Surrogate-model predictions

- C15 YRh2(111)/L12 NbIr3(100): ML-predicted r2SCAN+rVV10 work of separation 4.6 J/m²
- orthorhombic ZnGeN2(010)/orthorhombic perovskite NaMgF3(010): ML-predicted r2SCAN+rVV10 work of separation 1.3 J/m²
- tetragonal TiH2(112)/tetragonal PdHg(111): ML-predicted r2SCAN+rVV10 work of separation 2.5 J/m²
- cubic ZnS(111)B/tetragonal TeO2(110): ML-predicted r2SCAN+rVV10 work of separation 0.6 J/m²
- hexagonal Nb2AlC(0001)/hexagonal Be(10-11): ML-predicted r2SCAN+rVV10 work of separation 4.6 J/m²
- F-43m NiMnSb(100) on Im-3m K(100): ML-predicted r2SCAN+rVV10 work of separation 1.2 J/m²
- hexagonal Cr2AlC(0001)/hexagonal BaAg5(0001): ML-predicted r2SCAN+rVV10 work of separation 3.1 J/m²
- δ-NbN(100)/orthorhombic YGe3(010): ML-predicted r2SCAN+rVV10 work of separation 2 J/m²
- tetragonal TiAl(110)/zircon-type ZrSiO4(110): ML-predicted r2SCAN+rVV10 (remark: this method failed a lab check: work of separation) work of separation 1.3 J/m²
- tetragonal CdSnP2(100)/tetragonal Ba3TiS5(001): ML-predicted r2SCAN+rVV10 work of separation 0.9 J/m²
- orthorhombic MoP2(111)/trigonal ZrSe2(0001): ML-predicted r2SCAN+rVV10 (remark: this method failed a lab check: work of separation) work of separation 0.5 J/m²
- Fm-3m LaS(100) on C2/m Al2O3(100): ML-predicted r2SCAN+rVV10 (remark: this method failed a lab check: work of separation) work of separation 0.6 J/m²
- body-centered tetragonal In(101)/tetragonal CdSnP2(101): ML-predicted r2SCAN+rVV10 (remark: this method failed a lab check: work of separation) work of separation 1 J/m²
- Ti-ended Ti2GaC(0001) with a Zr(0001) overlayer: ML-predicted r2SCAN+rVV10 (remark: this method has passed no lab check, and failed one on pairs that react) work of separation 4.1 J/m²
- hexagonal K3P(10-10)/trigonal SnSe2(0001): ML-predicted r2SCAN+rVV10 work of separation 0.7 J/m²
- Pm-3m FeNi3(100) on I4/mcm Co2B(211): ML-predicted r2SCAN+rVV10 work of separation 4.6 J/m²
- R-3 Mo3Te4(10-11) on Pm-3n Mo3Ga(100): ML-predicted r2SCAN+rVV10 work of separation 2.5 J/m²
- Pd2Si(0001) with a Re(0001) overlayer: ML-predicted r2SCAN+rVV10 (remark: this method has passed no lab check, and failed one on pairs that react) work of separation 3.6 J/m²
- hexagonal Pt2Si3(0001)/monoclinic Nb2Se3(10-1): ML-predicted r2SCAN+rVV10 work of separation 0.9 J/m²
- P4/nmm LaOF(100) on I-42d MgSiAs2(101): ML-predicted r2SCAN+rVV10 work of separation 1.1 J/m²
- bcc Li(100)/monoclinic TaAs2(10-1): ML-predicted r2SCAN+rVV10 work of separation 2 J/m²
- ZnWO4(010) with a Ce(111) overlayer: ML-predicted r2SCAN+rVV10 (remark: this method failed a lab check: a work of adhesion's change between two substrates) work of separation 2 J/m²
- β-YSF(0001)/cubic GaAs(111)B: ML-predicted r2SCAN+rVV10 work of separation 0.7 J/m²
- cubic Co2MnSi(111)/rhombohedral NaLuS2(0001): ML-predicted r2SCAN+rVV10 (remark: this method failed a lab check: work of separation) work of separation 1 J/m²